Estimated by a model fitted to DFT

ML-HSE06 predicts that the complex formed by O at an interstitial site and an Ag-for-C substitution (O$_\text{i}$–Ag$_\text{C}$) in 4H-silicon carbide in No. 186 (remark: shallow levels aren't counted) has a (−2/−1) thermodynamic transition level above the valence band edge of 2.5 eV.
ML-HSE06 predicts that As on Al's site next to Sc on Al's site in wurtzite AlN in P63mc (remark: shallow levels aren't counted) has a (+1/+2) thermodynamic transition level above the valence band edge of 3.06 eV.